Reminder to self: ML-estimated hardness of ErReP4 = 11.8 gigapascals. Under ambient conditions, Ba<sub>2</sub>FeZnSeO<sub>3</sub> has an ML-estimated hardness of 5.6 GPa.